Rough figures, taken from calculations and perturbed at random.

Property: (-/0) level relative to the valence band maximum; system: a Ga atom occupying a Si lattice site next to a Ti atom occupying a Si lattice site (Ga_{Si}–Ti_{Si}) in 4H-SiC; approximate r2SCAN value: -0.3 eV.
Approximate r2SCAN puts the (2-/0) level relative to the valence band maximum for an Y atom occupying a Hf lattice site next to an interstitial H atom (Y_{Hf}–H_{i}) in ferroelectric orthorhombic HfO2 at 2.76 eV.
Modelling a Ge atom occupying a Zr lattice site next to an O interstitial (Ge_{Zr}–O_{i}) in m-ZrO2 with approximate r2SCAN, one finds that the (+/2+) level relative to the valence band maximum is -0.3 eV.
The table lists the approximate r2SCAN (2-/-) level relative to the valence band maximum for a F atom occupying a C lattice site next to a Si vacancy (F_{C}–V_{Si}) in 4H-SiC as about 1.92 eV.
When a C atom occupying an O lattice site next to a Mg atom occupying a Hf lattice site (C_{O}–Mg_{Hf}) in monoclinic HfO2 (remark: the host may rearrange around C_O–Mg_Hf(+4); C_O–Mg_Hf(+4) may not be converged) is treated with approximate HSE06, the (2+/4+) level relative to the valence band maximum is 2.4 eV.
Question: For a B atom occupying a Be lattice site next to a Li atom occupying a Be lattice site (B_{Be}–Li_{Be}) in α-BeO, what is the (0/+) level relative to the valence band maximum in approximate HSE06? Answer: -0.28 eV.
The approximate r2SCAN result for the (2-/-) level relative to the valence band maximum of Al on Ge's site next to Ga on Ge's site in rutile GeO2 (P42/mnm) is 0.1 eV.
Note that the approximate r2SCAN (-/+) level relative to the valence band maximum for a C atom occupying an O lattice site next to an interstitial H atom (C_{O}–H_{i}) in monoclinic Ga2O3 is 1.8 eV.
For a La atom occupying an Al lattice site next to a Zn atom occupying an Al lattice site (La_{Al}–Zn_{Al}) in sapphire (Al2O3) (remark: the host may rearrange around La_Al–Zn_Al(+2)), the approximate PBE0 (+/2+) level relative to the valence band maximum is 1.19 eV.
Estimated (3-/-) level relative to the valence band maximum for a vacancy of Ga next to a vacancy of O in β-Ga2O3 (C2/m) (remark: v_Ga–v_O can rearrange into a lower defect; at or just beyond a band edge in HSE06) (approximate HSE06): 4.0 eV.
Entry for a Hf atom occupying a Ge lattice site next to a Hf atom occupying a Ge lattice site (Hf_{Ge}–Hf_{Ge}) in α-quartz GeO2: approximate r2SCAN (0/+) level relative to the valence band maximum = 0.12 eV.
Here the (0/+) level relative to the valence band maximum for a Be substitutional next to a N substitutional (Be_{C}–N_{C}) in C (Fd-3m, no. 227) is given by approximate HSE06 as 0.3 eV.
If you need the (0/+) level relative to the valence band maximum for Sc on Zr's site next to Ti on Zr's site in monoclinic ZrO2 (P21/c) (remark: the host may rearrange around Sc_Zr–Ti_Zr(+1)), approximate HSE06 gives about 0.8 eV.
